Throughout this document, values are a machine-learned model's estimates of what the named functional would produce, not calculations or measurements. Some random noise has been added.

In estimated HSE06 hybrid DFT, the binding energy for neutral pair from neutral constituents (energy cost of separating the pair) associated with Mn on In's site next to interstitial Al in zinc-blende InP (F-43m) is 0.8 eV.
With exchange and correlation described by estimated r2SCAN meta-GGA, the segregation energy (negative when the best interface site is more stable than a site inside the semiconductor) for an interstitial Ru atom located at the Ge (100)/PdGe boundary (remark: an idealized interface) is about -2.29 eV.
Our estimated r2SCAN meta-GGA estimate of the interface segregation energy for an interface between Cr (bcc) and Si (111) containing the S-on-Si substitution (remark: an idealized interface) is -2.4 eV.
Question: For Hf in an interstitial position next to a substitutional Ta atom in Si, what is the binding energy of the complex for neutral defects (positive means attraction) in estimated HSE06 hybrid DFT? Answer: about 1.6 eV.
The short answer is that the estimated r2SCAN meta-GGA relaxed work of separation (impurity left on the energetically preferred surface) for the TiN (001)/YTaO4 (010) (M′-fergusonite structure) interface with Cl at a coverage of 0.11 ML (remark: not checked against measurements) is 0.0 J/m^2.
The association energy (neutral defects, energy released on pairing) that estimated HSE06 hybrid DFT assigns to the V_Si–Ba_Si complex in zinc-blende Si0.5Ge0.5 (ordered alloy) is 3.0 eV.
Within the estimated HSE06 hybrid DFT approximation, the defect-pair binding energy (all species neutral, positive for attraction) for a defect pair in monolayer MoSe2 with Sb on the Se sublattice next to the Pt adatom takes the value 2.35 eV.
Evaluating the relaxed interfacial work of separation for the Au (001)/Pd2Si (11-21) (Fe2P structure) interface with 2.8 atoms of Zr per square nanometre (remark: not checked against measurements) with estimated r2SCAN meta-GGA gives 1.4 J/m^2.
The estimated HSE06 hybrid DFT data give the pairing energy (neutral pair from neutral constituents, positive means attraction) for a Ge–N defect pair (Ge_Si–N_Si) in Si as 0.1 eV.
